Estimates, from a fitted model

Table. ML-estimated formation enthalpy per atom [eV/atom].
YBrO, -3.3
AsCBr, 0.54
Te3W2, -0.16
K2Si3Br8Cl6, -1.4
titanium monohydride (TiH), -0.39